Estimates for ideal, clean interfaces

[ML-estimated r²SCAN+rVV10] Im-3m Cs(110) on Cmce Ga(100): work of separation = 0.85 J/m²
[ML-estimated r²SCAN+rVV10] Nb3Sn(110) [Pm-3n] deposited on Bi2GeO5(100) [Cmc21] (remark: this method failed a lab check: work of separation): work of separation = 3.66 J/m²
[ML-estimated r²SCAN+rVV10] Rb2TeCl6(111) [Fm-3m] deposited on KAuO2(001) [Pmmm]: work of separation = 0.26 J/m²
[ML-estimated r²SCAN+rVV10] ZrTe2(0001) [P-3m1] deposited on Mo3Si(111) [Pm-3n]: work of separation = 1.81 J/m²
[ML-estimated r²SCAN+rVV10] HfGeO4(112)–Mo(110) interface (remark: this method failed a lab check: a work of adhesion's change between two substrates): work of separation = 2.75 J/m²
[ML-estimated r²SCAN+rVV10] Cu3Au(111) on N-ended MoN(11−20) (δ-MoN structure) (remark: this method has passed no lab check, and failed one on pairs that react): work of separation = 1.69 J/m²
[ML-estimated r²SCAN+rVV10] Nb2O5(111)–CuPd(110) interface (remark: this method failed a lab check: a work of adhesion's change between two substrates): work of separation = 1.09 J/m²